Values estimated by a neural network for possibly hypothetical materials:

Calculations on the (001) surface of Re2SiSe4Br2 (space group P-1) with ML-r²SCAN+rVV10 yield an E<sub>vac</sub> − E<sub>VBM</sub> of 5.91 eV. Calculations on the rock salt-type BaO(110)–Ce(001) interface with ML-r²SCAN+rVV10 with HSE06 band edges yield a Schottky barrier height for electrons of -0.17 eV. Calculations on Tl4P2PdPbS10 (space group P-1) (temperature: 300) with ML-r²SCAN+rVV10 yield a lattice contribution to the thermal conductivity at 300 K (directional average, single isotope per element, r2SCAN + BTE) of 0.34 W/m·K. With ML-r²SCAN+U, we obtain for FeNb<sub>5</sub>O<sub>14</sub> (space group #1) a mean linear CTE at 300 K of 4.9 ×10⁻⁶ K⁻¹.